* SrNbVS6 in P3: ML-DFT-HSE06 high-frequency dielectric constant ε∞ 9
* P-6m2 ZrTe(10-11) on P-31m CdAs2O6(10-10): ML-r²SCAN+rVV10 with HSE06 band edges (remark: this method failed a lab check) electron barrier height 0.0 eV
* BaSr2O3 in P-3m1, trigonal, lanthanum-for-strontium substitution: ML-DD-RSH-CAM (remark: further charges may be stable) (1+/0) level relative to the valence band maximum 5.6 eV
* Mn2P9H22C18N9O4 in Cm, monoclinic, (001)-oriented surface: ML-RPBE RPBE-calculated adsorption energy E_ads for OOH 4.3 eV